Surrogate-model predictions

Ru(0001) on a ζ-Fe2N-type V2C(110) substrate; ML-predicted r2SCAN+rVV10 (remark: this method has passed no lab check, and failed one on pairs that react); work of separation: 5.24 J/m^2
ZnTe(110) [F-43m]/K3Bi(0001) [P63/mmc]; ML-predicted r2SCAN+rVV10; work of separation: 0.3 J/m^2
ScRh3(111) [Pm-3m]/MoSe2(0001) [P63/mmc]; ML-predicted r2SCAN+rVV10 (remark: this method failed a lab check: work of separation); work of separation: 1.77 J/m^2
CaPdF6(11-20) [R-3]/CaMg2As2(0001) [P-3m1]; ML-predicted r2SCAN+rVV10; work of separation: 2.64 J/m^2
Nd(0001) [P63/mmc]/Ga2Se3(010) [Cc]; ML-predicted r2SCAN+rVV10 (remark: this method failed a lab check: work of separation); work of separation: 2.02 J/m^2
Cu3Au(111) on an anti-rutile-type Ti2N(101) substrate; ML-predicted r2SCAN+rVV10 (remark: this method has passed no lab check, and failed one on pairs that react); work of separation: 2.91 J/m^2
Pt2Si(112) [I4/mmm]/CoGe2(111) [Cmce]; ML-predicted r2SCAN+rVV10; work of separation: 2.47 J/m^2
LaPb3(100) [Pm-3m]/TiC(100) [Fm-3m]; ML-predicted r2SCAN+rVV10; work of separation: 1.64 J/m^2
Pm-3m TbHg(111) on Im-3m Ta(110); ML-predicted r2SCAN+rVV10; work of separation: 2.98 J/m^2
P63/mmc Nb2AlC(0001) on P4/nmm ZrSiSe(001); ML-predicted r2SCAN+rVV10; work of separation: 2.74 J/m^2
Ag2F(01-11) [P-3m1]/Nb3Si2(111) [P4/mbm]; ML-predicted r2SCAN+rVV10; work of separation: 2.61 J/m^2
CaGeN2(110) [I-42d]/CaMoO4(001) [I41/a]; ML-predicted r2SCAN+rVV10; work of separation: 1.03 J/m^2
P-31c Ti6O(0001) on P41212 SiO2(101); ML-predicted r2SCAN+rVV10 (remark: this method failed a lab check: work of separation); work of separation: 3.35 J/m^2
K(110) on a V-terminated 211 MAX-type V2AlC(0001) substrate; ML-predicted r2SCAN+rVV10 (remark: this method has passed no lab check, and failed one on pairs that react); work of separation: 1.04 J/m^2
Ta2C(01-11) [P-3m1]/TaMoN(001) [P4/nmm]; ML-predicted r2SCAN+rVV10; work of separation: 2.43 J/m^2
Y(0001) on a lithium niobate-type LiTaO3(10−10) substrate; ML-predicted r2SCAN+rVV10 (remark: this method failed a lab check: a work of adhesion's change between two substrates); work of separation: 2.07 J/m^2
LiCoO2(10-14) [R-3m]/NaLuS2(0001) [R-3m]; ML-predicted r2SCAN+rVV10; work of separation: 0.46 J/m^2
Fm-3m YN(100) on P-4m2 Si3Ge(110) [diamond structure (100)]; ML-predicted r2SCAN+rVV10; work of separation: 1.6 J/m^2
Pmmn CuTe(001) on P63/mmc Ti2AlN(0001); ML-predicted r2SCAN+rVV10; work of separation: 2.19 J/m^2
MoTe2(001) [P21/m]/TaRu(110) [P4/mmm]; ML-predicted r2SCAN+rVV10; work of separation: 1.74 J/m^2
Cu(001) on a scheelite-type HfGeO4(112) substrate; ML-predicted r2SCAN+rVV10 (remark: this method failed a lab check: a work of adhesion's change between two substrates); work of separation: 1.73 J/m^2
V8N(100) [P42/mnm]/CaTi2O4(021) [Cmcm]; ML-predicted r2SCAN+rVV10; work of separation: 3.59 J/m^2
Ama2 Sr2SnS4(010) on Pnma Sr3GeO(100); ML-predicted r2SCAN+rVV10; work of separation: 1.47 J/m^2
Sc2C(0001) [P-3m1]/Nb4AlC3(0001) [P63/mmc]; ML-predicted r2SCAN+rVV10; work of separation: 3.37 J/m^2
Mg3Nb6O11(11-20) [P-3m1]/Ca2Ta2O7(110) [Fd-3m]; ML-predicted r2SCAN+rVV10; work of separation: 1.81 J/m^2
P63/mmc Re(0001) on Fm-3m BaS(100); ML-predicted r2SCAN+rVV10 (remark: this method failed a lab check: work of separation); work of separation: 1.27 J/m^2
FeAl6(100) [Cmcm]/SnF3(110) [Fm-3m]; ML-predicted r2SCAN+rVV10 (remark: this method failed a lab check: work of separation); work of separation: 1.98 J/m^2
ZrSiS(001) [P4/nmm]/CsPbBr3(110) [Pm-3m]; ML-predicted r2SCAN+rVV10 (remark: this method failed a lab check: work of separation); work of separation: 0.25 J/m^2
Ti2C(110) [Fd-3m]/NbN(10-12) [P-6m2]; ML-predicted r2SCAN+rVV10; work of separation: 4.45 J/m^2
Nb2AlC(0001) [P63/mmc]/P(010) [Cmce]; ML-predicted r2SCAN+rVV10 (remark: this method failed a lab check: work of separation); work of separation: 3.05 J/m^2
Hf2S(0001) [P63/mmc]/ZnO(11-20) [P63mc]; ML-predicted r2SCAN+rVV10 (remark: this method failed a lab check: work of separation); work of separation: 3.62 J/m^2
MnIr(112) [P4/mmm]/Mg2Si(111) [Fm-3m]; ML-predicted r2SCAN+rVV10 (remark: this method failed a lab check: work of separation); work of separation: 2.74 J/m^2